None of the values below was calculated or measured; each is a machine-learned estimate of what the named method would yield. Some random noise has been added.

Question: For a P–F defect pair (P_Hf–F_O) in HfO2 (No. 29), what is the binding energy Eb (neutral pair from neutral constituents, isolated defects minus complex) in ML-predicted hybrid DFT (HSE06)? Answer: about 0.8 eV.
When a chlorine interstitial defect next to a zirconium interstitial defect in h-boron nitride is treated with ML-predicted hybrid DFT (HSE06), the binding energy Eb for neutral defects (isolated defects minus complex) is 4.62 eV.
If ML-predicted hybrid DFT (HSE06) is used for a N atom occupying a Sb lattice site complexed with W in an interstitial position in gallium antimonide (GaSb), the resulting E$_{bind}$ for neutral defects (positive if bound) is about 2.35 eV.
The ML-predicted hybrid DFT (HSE06) data give the binding energy (positive if they attract) (between neutral defects) for the oxygen-nickel pair (O_Se–Ni_i) in zinc-blende ZnSe as about 0.8 eV.
As for the O vacancy paired with Cu at the Y position in C-type yttrium oxide, the association energy for neutral pair from neutral constituents (positive means attraction) with ML-predicted hybrid DFT (HSE06) comes out at 5.99 eV.
ML-predicted hybrid DFT (HSE06) predicts the binding energy for neutral defects (positive if bound) for germanium replacing aluminum paired with vanadium replacing aluminum in θ-Al2O3 to be about 0.75 eV.
Checked the ML-predicted hybrid DFT (HSE06) binding energy (cost of moving the two defects far apart, all species neutral) for the C-on-S substitution and a single Ru adatom in adjacent positions in the monolayer molybdenum disulfide lattice and got 3.0 eV.
The binding energy (positive if they attract) (between neutral defects) for the Co interstitial paired with the Ti interstitial (Co(i)–Ti(i)) in cubic In2O3, according to ML-predicted hybrid DFT (HSE06), is 1.4 eV.
When the $\mathrm{F_{i}}$–$\mathrm{V_{La}}$ pair in A-La$_2$O$_3$ is treated with ML-predicted hybrid DFT (HSE06), the binding energy (positive if they attract) (between neutral defects) is about 0.4 eV.
The value we adopt for the ML-predicted hybrid DFT (HSE06) E$_{b}$ (neutral defects, energy released on pairing) of a defect pair of a Cd substitutional on In and interstitial Mn in InP is about 1.7 eV.
Note that the ML-predicted hybrid DFT (HSE06) binding energy for one Sn atom in place of a host Mo atom as a nearest neighbour of one Li atom in place of a host Mo atom in monolayer molybdenum disulfide (remark: all defects neutral) is 1.3 eV.
